Rough figures, taken from calculations and perturbed at random

An empty Si lattice site adjacent to a vacant C site in 4H-SiC was studied in approximate HSE06, where its position of the 0/-1 level above the VBM equals 2.34 eV. Within approximate HSE06, Ga substituting for As as a nearest neighbour of N substituting for As in cubic GaAs is found to have a thermodynamic -1/-2 level above the valence band of 0.78 eV. Within approximate HSE06, the O_i defect in the first coordination shell of a single Y atom replacing La in hexagonal La2O3 is found to have a ε(0/-2) referenced to the valence band edge of 2.87 eV. Tantalum at a molybdenum site paired with a vacancy on the sulfur site in 2H-MoS2 in P63/mmc was studied in approximate HSE06 (remark: at or just beyond a band edge in HSE06), where its transition level above valence band (0/-1) equals 0.1 eV. Within approximate HSE06, Cd on the Ga sublattice paired with an interstitial F atom at nearest-neighbour distance in wurtzite GaN (remark: Cd_Ga–F_i can rearrange into a lower defect) is found to have a transition level for 0/-1 relative to the VBM of 1.28 eV. Within approximate HSE06, a missing S atom in bulk 2H-WS2 is found to have a E(0/-1) − E_VBM of 0.96 eV. Within approximate HSE06, B occupying one Be site paired with one B atom in place of a host Be atom at nearest-neighbour distance in wurtzite BeO in P63mc is found to have a (+2/0) level measured from the valence band maximum of 6.17 eV. The C_Al-Zr_Al complex in alpha-Al2O3 in R-3c was studied in approximate HSE06 (remark: C_Al–Zr_Al(-3) has rearranged away from the named sites; the host may rearrange around C_Al–Zr_Al(-3); C_Al–Zr_Al(-4) has rearranged away from the named sites; the host may rearrange around C_Al–Zr_Al(-4)), where its thermodynamic -3/-4 level above the valence band equals 5.75 eV. Within approximate HSE06, Zn on Al's site next to a vacancy of Al in wurtzite AlN (remark: Zn_Al–v_Al can rearrange into a lower defect) is found to have a ε(-2/-3) − E_V of 3.21 eV. A missing N atom in orthorhombic Si2N2O was studied in approximate HSE06 (remark: v_N can rearrange into a lower defect), where its (-1/-2) level measured from the valence band maximum equals 6.01 eV. The 1NN complex of the Y-on-Zr substitution with Mg on the Hf sublattice in Hf0.5Zr0.5O2 in hafnia's polar orthorhombic form, with Hf and Zr in alternate (001) planes was studied in approximate HSE06 (remark: the host may rearrange around Mg_Hf–Y_Zr(+1); the host may rearrange around Mg_Hf–Y_Zr(0)), where its transition level above valence band (+1/0) equals 0.44 eV. Interstitial H with an extra O atom between lattice sites as its nearest neighbour in SiGe, ordered as zinc blende (the real alloy is random) was studied in approximate HSE06, where its +1/-1 level relative to the VBM equals 0.26 eV. Within approximate HSE06, the Li_Ga-Zn_Ga complex in beta-Ga2O3 in C2/m (remark: the host may rearrange around Li_Ga–Zn_Ga(+1)) is found to have a ε(+1/0) − E_V of 0.67 eV. Within approximate HSE06, the nearest-neighbour configuration of the Mg_Ti substitutional defect and the Mg_Ti substitutional defect in rutile (TiO2) (remark: sensitive to the host's soft mode; the host may rearrange around Mg_Ti–Mg_Ti(0); Mg_Ti–Mg_Ti(-4) may not be converged) is found to have a transition level above valence band (0/-4) of 0.72 eV. The first-neighbour pair formed by N substituting for O and a single Si atom replacing Ga in crystalline InGaZnO4, with Ga and Zn ordered in rows was studied in approximate HSE06, where its +3/+2 level relative to the VBM equals 0.78 eV. A complex of a boron atom occupying a silicon site and zirconium substituting for silicon in alpha-quartz SiO2 in P3221 was studied in approximate HSE06, where its thermodynamic charge transition level (0/-1) from the valence band equals 2.06 eV. Within approximate HSE06, the 1NN complex of the Sn_Zn substitutional defect with Mg on the Zn sublattice in B4 ZnO is found to have a position of the +2/+1 level above the VBM of 1.91 eV. Within approximate HSE06, the Al-on-Hf substitution immediately neighbouring Ti occupying one Hf site in monoclinic HfO2 is found to have a ε(-2/-3) above the valence band maximum of 5.24 eV.